| formula | space group | case | theory | remark | (1+/0) thermodynamic transition level above the valence band edge [eV] |
|---|---|---|---|---|---|
| ErMoO4F | P2_1/c | interstitial sodium | ML-r²SCAN with HSE06 band edges | further charges may be stable; 4f levels left out | 4.2 |
| IrSbTe | P213 | N on Te's site | ML-r²SCAN with HSE06 band edges | further charges may be stable | 0.3 |
| Ga3AlN4 | Pm | interstitial N | ML-HSE06 | further charges may be stable | 2.0 |
| Y3Au3Sb4 (yttrium gold antimonide) | I-43d | interstitial hydrogen | ML-HSE06 | further charges may be stable | 0.9 |